Estimates only: a machine-learned model predicted what each named method would give, and no value below is a calculation or measurement. Some random noise has been added.

The entry for a pair of adjacent defects in monolayer WS2 comprising the S adatom and a single N adatom records the ML-predicted HSE06 association energy (energy released on pairing, with all species neutral) as 1.5 eV.
ML-predicted HSE06 | the C interstitial paired with the H_i defect at nearest-neighbour distance in SnO (P4/nmm) | neutral complex binding energy | about 1.5 eV
As for an extra Ag atom between lattice sites sitting between the CaAl2 (relaxed from COD 1010450) film and the Si(001) surface (remark: an idealized interface), the segregation energy (best interface site versus semiconductor bulk, negative values favour pile-up) with ML-predicted r2SCAN comes out at -2.30 eV.
For Sn(100)/rock salt-type KCl(001) with an amount of O equivalent to 2/3 ML between film and substrate (remark: this method failed a lab check: a work of adhesion's change between two substrates), we find the ML-predicted r2SCAN+rVV10 relaxed separation work to be about 0.43 J/m2.
The ML-predicted r2SCAN+rVV10 result for the work of adhesion (energy per area to part the interface into relaxed surfaces, leaving the impurity where the energy is lower) of NiAl(110)/B-ended aluminium diboride-type ZrB2(0001) with a sheet density of 4.6e14 C atoms per cm² between film and substrate (remark: this method has passed no lab check, and failed one on pairs that react) is about 3.3 J/m².
According to ML-predicted r2SCAN, the interfacial work of separation (both surfaces relaxed, impurity retained by the one that binds it more strongly) for NiAl(110) deposited over 6.7 F atoms per square nanometre on WSi-ended W5Si3(110) (W5Si3 structure) (remark: not checked against measurements) equals 0.86 J/m².
What does ML-predicted HSE06 give for the binding energy (separated minus paired, all defects neutral) of the nearest-neighbour configuration of a single W interstitial and Au at a site normally held by Ge in Ge (Fd-3m)? 1.69 eV.
Q: What is the ML-predicted r2SCAN+rVV10 separation energy per unit area (after relaxation, impurity kept on the side that minimizes the energy) for a layer of Ag(111) on a substrate of TeO2(101) (paratellurite structure) with 4.6e14 C atoms per square centimetre sandwiched between them (remark: this method failed a lab check: a work of adhesion's change between two substrates)? A: 0.47 J/m².
ML-predicted r2SCAN+rVV10 | the interface between Ag(001) and MoSi2(001) (molybdenum disilicide structure) containing 2.2e14 atoms/cm² of H (remark: this method has passed no lab check, and failed one on pairs that react) | relaxed interfacial work of separation | 2.16 J/m2
For an interface between Mo and Ge(111) containing substitutional Zn (remark: an idealized interface), the bulk-to-interface segregation energy expected from ML-predicted r2SCAN is -1.0 eV.
With exchange and correlation described by ML-predicted r2SCAN, the best-site segregation energy for an interstitial Cr atom at the buried interface of NiSb-covered Ge(001) (remark: an idealized interface) is about -2.41 eV.
Estimated binding energy (cost of moving the two defects far apart, all species neutral) for the first-neighbour pair formed by Fe substituting for W and a single Hf atom replacing W in bulk 2H-WS2 (ML-predicted HSE06): about 1.0 eV.
Here the relaxed interfacial work of separation for an overlayer of Rh(001) on SiO2(0001) (quartz structure) with C at 0.53 monolayer coverage at the buried interface (remark: this method failed a lab check: a work of adhesion's change between two substrates) is given by ML-predicted r2SCAN+rVV10 as about 0.3 J/m2.
This section concerns a vacancy whose nearest neighbours include three N and one B in silicon, whose total complex binding energy (summed formation energies of the neutral constituents minus that of the neutral cluster) in ML-predicted HSE06 is about 8.5 eV.
The table lists the ML-predicted HSE06 binding energy for Sc substituting for Si adjacent to Ni at an interstitial site in Si (Fd-3m) (remark: all defects neutral) as 2.0 eV.
Q: What is the ML-predicted HSE06 pair dissociation energy (energy needed to split the neutral pair into isolated neutral defects) for the 1NN complex of Mn substituting for Si with interstitial Cl in silicon? A: 0.6 eV.
The table lists the ML-predicted HSE06 binding energy (neutral pair relative to its separate neutral parts, positive if bound) for the Si-on-Sn substitution adjacent to interstitial Sc in SnO (P4/nmm) as 0.2 eV.
Within the ML-predicted r2SCAN approximation, the work of separation (relaxed, with the impurity staying on whichever surface gives the lower energy) for the CoAl(110)/MoB2(01-12) (rhombohedral MoB2 structure) stack with 6.2 P atoms per square nanometre between the layers (remark: not checked against measurements) takes the value 2.08 J/m².
